Machine-learning estimates, not calculations

Formula; Symmetry; Case; Functional; Result
alpha-quartz SiO2; P3221; Si vacancy paired with substitutional B on the Si site at nearest-neighbour distance; surrogate HSE06; binding energy (positive if they attract) (B_Si(+1) + v_Si(0) → B_Si–v_Si(+1)) 2.02 eV
HfO2; Pca21; lithium at a hafnium site paired with a vacancy on the hafnium site; estimated HSE06; binding energy of the -2 complex 1.41 eV
4H-SiC; P63mc; complex of Re in place of one C atom and S at a C site; estimated HSE06; binding energy (positive if they attract) (Re_C(0) + S_C(+2) → Re_C–S_C(+2)) 0.21 eV
zinc-blende SiGe; F-43m; Bi_Ge-Sn_Si pair, an ordered alloy; surrogate HSE06; binding energy (positive if they attract) (Fermi level at the valence band's top) -0.03 eV
wurtzite AlN; -; Mn on Al's site next to Mo on Al's site; ML-estimated HSE06; binding energy (positive if they attract) (Mn_Al(-1) + Mo_Al(-1) → Mn_Al–Mo_Al(-2)) -0.04 eV
wurtzite ZnO; -; Cu_i interstitial beside an extra, interstitial copper atom; ML-estimated HSE06; energy released by the reaction Cu_i(+1) + Cu_i(+2) → Cu_i–Cu_i(+3) -0.69 eV
baddeleyite (ZrO2); -; La substituting for Zr paired with a vacant Zr site; estimated HSE06; binding energy of the -3 complex 0.65 eV
α-Al2O3; -; extra Cu atom between lattice sites with C at a site normally held by Al as its nearest neighbour; estimated HSE06; charge-conserving binding energy for C_Al(-3) + Cu_i(+1) → C_Al–Cu_i(-2) 4.01 eV